Estimates, from a fitted model

Each compound, then its ML-estimated thermal conductivity [W/m·K]
MgCa12Ge4N14: 3.1
Cr4InAgSe8: 1.7
Hg5InTlTe7: 0.39
K2Si3Sn0.95Ti0.05O9: 2.7
W2Ba3C3O15: 1.9
Re2Cd3Sc3Gd6O20: 1.5
Ni2RbP2: 18
AgSi2: 11
EuS10P6 (Pnma, orthorhombic): 1.5
Zr0.2Nb1.8C0.92: 22
RbTe6Pb4: 1.6
In3Na10Cl19: 1.1
Zr0.79Ti0.21CoSb: 12
Ni0.82As2Pd0.18: 22
S3Ni3Sb4: 11
Al2BaSe4: 1.4